Learned estimates of DFT results for known or invented materials.

1. Cmcm YSi(111) on Fm-3m TaC(100): ML-r2SCAN+rVV10 (remark: this method failed a lab check) ideal work of separation (W_sep) 1.88 J m-2